Task: estimate the ML-r²SCAN+rVV10 with HSE06 band edges result for indium-site magnesium (Mg<sub>In</sub>) in NaInGe<sub>2</sub>As<sub>4</sub> (space group I-4) (at the allowed chemical potentials that minimize its formation energy) (remark: further charges may be stable).
Answer: formation energy with Fermi level at valence band top (charge 0) 0.79 eV

Q: What does ML-r2SCAN meta-GGA give for La<sub>2</sub>Sb<sub>2</sub>O<sub>7</sub>F<sub>2</sub> (space group C2/m)?
A: The highest phonon frequency is 809 cm-1.

Task: estimate the ML-r2SCAN meta-GGA result for Sc<sub>3</sub>Ni<sub>8</sub>Sn (space group R3m).
Answer: absorption of a small sphere in water (400 to 700 nm) 15.5 μm²/μm³

Task: estimate the ML-r2SCAN meta-GGA result for La<sub>2</sub>Si<sub>3</sub>ZrGe<sub>4</sub> (space group P-4m2).
Answer: permittivity at 633 nm (ε1) -3.9